Output of a DFT surrogate:

At the ML-r2SCAN meta-GGA level, the (1 0 1) facet of CdNa2GeO4 (No. 82) shows an occupied surface-state level above the bulk VBM of 0.265 eV.
According to ML-r2SCAN meta-GGA, the (01-11) facet of potassium silver molybdenum oxide K3AgMo2O8 (No. 164) has an occupied surface-state level above the bulk VBM of 0.206 eV.
According to ML-r2SCAN meta-GGA, the (1 1 0) facet of titanium fluoride TiF4 (No. 43) has an occupied surface-state level above the bulk VBM of 0.522 eV.
According to ML-r2SCAN meta-GGA, the (010) surface of CaLaAlTiO6 (Pc) has an occupied surface-state level above the bulk VBM of 0.426 eV.
At the ML-r2SCAN+rVV10 level, the (110) surface of Mg3NI3 (I4132) shows an occupied surface-state level above the bulk VBM of 0.332 eV.
According to ML-r2SCAN meta-GGA, the (0001) facet of minrecordite CaZnC2O6 has an occupied surface-state level above the bulk VBM of 0.339 eV.
At the ML-r2SCAN+rVV10 level, the (021) surface of Sc2Ti5O13 (P-1) shows an occupied surface-state level above the bulk VBM of 0.229 eV.
At the ML-r2SCAN+rVV10 level, the (1 0 0) facet of NaCl-type KH shows an occupied surface-state level above the bulk VBM of 0.140 eV.
According to ML-r2SCAN meta-GGA, the (1 0 0) facet of titanium oxide TiO2 (No. 141) has an occupied surface-state level above the bulk VBM of 0.215 eV.
At the ML-r2SCAN+rVV10 level, the (1 1 1) facet of ZnAs2O4 (No. 5) shows an occupied surface-state level above the bulk VBM of 0.211 eV.
At the ML-r2SCAN meta-GGA level, the (1 0 1) facet of radium zirconium oxide Ra2ZrO4 (No. 55) shows an occupied surface-state level above the bulk VBM of 0.185 eV.
At the ML-r2SCAN meta-GGA level, the (0 1 -1) facet of SrGa2P4O14 (No. 2) shows an occupied surface-state level above the bulk VBM of 0.68 eV.
According to ML-r2SCAN+U, the (110) surface of BaYGaO4 (Cmcm) has an occupied surface-state level above the bulk VBM of 0.205 eV.
At the ML-r2SCAN+rVV10 level, the (0 1 0) facet of mercury beryllium sulfide Hg3BeS4 (No. 1) shows an occupied surface-state level above the bulk VBM of 0.256 eV.
At the ML-r2SCAN+rVV10 level, the (1 0 0) facet of Ca6Te3SeS2 (No. 12) shows an occupied surface-state level above the bulk VBM of 0.123 eV.
At the ML-r2SCAN meta-GGA level, the (10-11) facet of MnTi3P6O24 (No. 146) shows an occupied surface-state level above the bulk VBM of 0.532 eV.